Surrogate-model predictions for possibly hypothetical materials (not simulated directly)

Within ML-r2SCAN, tetragonal Sr2Pt4Sn3Hf (P-4m2) is found to have a hyperbolic bandwidth of 0.000 eV.

Within ML-r2SCAN, tetragonal V2FeAu (P4/mmm) is found to have a hyperbolic bandwidth of 0.000 eV.

monoclinic ZrNb6Mo2 (C2/m) was studied in ML-r2SCAN, where its hyperbolic bandwidth equals 0.000 eV.

Within ML-r2SCAN, tetragonal Na4CoH6 (P4/mnc) is found to have a hyperbolic bandwidth of 0.076 eV.